# Approximate values from a learned model (not calculations)

Ta4C2Co (space group P6_3/mmc, no. 194)
functional: ML-PBEsol
bulk modulus: 262 GPa

amorphous Hf0.7Lu0.3O1.85 on GaN
functional: ML-r2SCAN with hybrid band edges
remark: a learned potential made the glass; this method failed a lab check
electron barrier: 1.81 eV

Ta2O5-ZrO2 glass (molar ratio 70.9:29.1)
functional: ML-r2SCAN
remark: a learned potential made the glass
static dielectric constant: 19.7

La3Y/Al2O3
functional: ML-r2SCAN
remark: a learned potential made the glass; this method failed a lab check
effective work function: 3.43 eV

Sr3Li3Tl2BS9 (space group Pnma, no. 62)
functional: ML-r2SCAN+rVV10
hole mass: 1.91 m_e

Ba4TiAl5BiP8 (space group P-1, no. 2)
functional: ML-HSE06
electronic permittivity: 9.0

Cs4NpO5 (space group I4, no. 79)
functional: ML-r2SCAN
static dielectric constant: 11.0

Ca2Ta2O7 (space group Fd-3m), interstitial P
functional: an ML model of the study of a defect (r2SCAN, against HSE06's band edges)
remark: further charges may be stable
defect's formation energy in mid-gap, under the growth that favours it: 3.53 eV

FeRhB2 (space group Pmmn, no. 59)
functional: ML-r2SCAN, quasi-harmonic to first order
mean linear thermal expansion at 300 K by r2SCAN: 7.5 10⁻⁶/K

Se67Ge20Zn13 glass
functional: ML-r2SCAN with HSE06's shift
remark: a learned potential made the glass; this method failed a lab check
predicted Tauc gap: 1.66 eV

P3121 BeF2(10-10) on P-1 HfZrO4(001) [baddeleyite (001)]
functional: ML-r2SCAN+rVV10 with HSE06 band edges
valence offset (film less substrate): -3.18 eV

Hf3GeO8 (space group I-42m), interstitial Ge
functional: ML-r2SCAN with HSE06 band edges
remark: further charges may be stable
transition level above valence band (0/-1): 4.31 eV

Ba2ZnGe2O7 (space group P-421m), La on Zn's site
functional: ML-DD-RSH-CAM
remark: further charges may be stable
transition level above valence band (+1/0): 6.38 eV

ScCuO3 (space group P6_122, no. 178)
functional: ML-r2SCAN+U
formation energy: -2.15 eV/atom

Sr4PdO6 (space group R-3c)
functional: ML-r2SCAN
mean linear thermal expansion at 300 K: 11.9 ppm/K

CoNi14As (space group Amm2)
functional: ML-r2SCAN
plasma frequency: 3.87 eV

Lu3Pt4(10-17) surface (space group R-3, no. 148)
functional: an ML model of the study of adsorption in HSE06+D4 (starting from r2SCAN's structures)
adsorption energy of OH by HSE06+D4: -1.76 eV

Y9Zr6Ga4B6 (space group Immm)
functional: ML-r2SCAN+rVV10
bulk modulus: 87 GPa

S dissolved in Pt at 800 K
functional: ML-r2SCAN
free energy of segregation to grain boundaries: -1.16 eV

Ge32Te31Se27Ga10 glass
functional: ML-r2SCAN+rVV10
remark: a learned potential made the glass
Young's modulus: 26.2 GPa

Au7Zn (space group I4/mmm, no. 139)
functional: ML-PBEsol
phonon-limited resistivity at 300 K: 6.4 μΩ cm

Cu2AuSiSSe3 (space group Cm, no. 8), copper vacancy diffusion, ion charge: 1, path: the easiest
functional: ML-HSE06 on a learned potential's paths
migration barrier: 0.62 eV

Ag3Br2H (space group Cmc2_1, no. 36)
functional: ML-r2SCAN
mean electron effective mass: 0.261 m_e

FrRe3S4Cl2 (space group P2_12_12_1, no. 19)
functional: ML-r2SCAN+rVV10
mean electron effective mass: 3.4 m_e

Ag2CdGeTeSe3 (space group Cm, no. 8), tellurium monovacancy
functional: ML-DD-RSH-CAM
remark: further charges may be stable
transition level above valence band (0/-1): 0.81 eV

Ti2OTe2 (space group P-1, no. 2)
functional: ML-r2SCAN
formation energy: -1.59 eV/atom

Mg2GeP3N (space group Cm, no. 8), phosphorus monovacancy
functional: ML-HSE06
remark: further charges may be stable
transition level above valence band (0/-1): 0.90 eV

Ga0.6Nb0.4O1.9/1L WS2 interface
functional: ML-r2SCAN with hybrid band edges
remark: a learned potential made the glass; this method failed a lab check
electron barrier: 0.51 eV

Ge34As33S24Se9 glass
functional: ML-r2SCAN+D3
remark: a learned potential made the glass
formation energy: -0.05 eV/atom

As43Ge42Te15 glass
functional: ML-r2SCAN+rVV10
remark: a learned potential made the glass
density: 5.19 g/cm³

Th2Hg3Sn3(102) surface (space group Pmmm, no. 47)
functional: ML-r2SCAN
work function: 3.83 eV

Cu3Au(111) contact to 1L GaTe
functional: ML-r2SCAN+rVV10 with HSE06 band edges
remark: this method failed a lab check
electron barrier: 0.55 eV